Compound; Space group; Case; Functional; Remark; Transition level above valence band (0/-1) [eV]
monoclinic Nb₂Ca₄O₉; P2₁/c; hydrogen interstitial (Hᵢ); ML-DD-RSH-CAM; further charges may be stable; 5.6
monoclinic Al₂CaBa₂P₄; C2/m; manganese at the aluminum position (Mn(Al)); ML-HSE06; further charges may be stable; 0.3
orthorhombic GaC₃N₅; Pmmn; carbon on the nitrogen site (C(N)); ML-r2SCAN with HSE06 band edges; further charges may be stable; 1.6
monoclinic ZrSr₅B₄Se₅S₈; P2₁; missing sulfur atom (v(S)); ML-DD-RSH-CAM; further charges may be stable; 3.1
monoclinic ordered WSe₀.₅S₁.₅; Pm; zirconium at the tungsten position (Zr(W)); ML-r2SCAN+rVV10 with HSE06 band edges; further charges may be stable; 0.1
triclinic ordered GeSe₀.₈₇₅S₀.₁₂₅; P-1; platinum at the germanium position (Pt(Ge)); ML-r2SCAN+rVV10 with HSE06 band edges; further charges may be stable; 0.7
tetragonal Bi₃V₂PO₁₂; I4₁/a; lead at the bismuth position (Pb(Bi)); ML-r2SCAN with HSE06 band edges; further charges may be stable; 0.9
tetragonal Al₃CuP₂Se₂; P-4m2; carbon at the phosphorus position (C(P)); ML-r2SCAN with HSE06 band edges; further charges may be stable; 0.1